Estimates, from a fitted model

# ML-estimated volume per atom [Å³]
Sn4Al2O11 | 11.1
Sn4Se | 28
Cr2H12C4B2Li5F2 | 9.4
SnNaF3 | 16.6
O6SrZr2 | 13.2
Y2.95Ho0.05Cu4Ge4 | 17.6
NbY3P7 | 18.4
Mg4KP3O12 | 11.9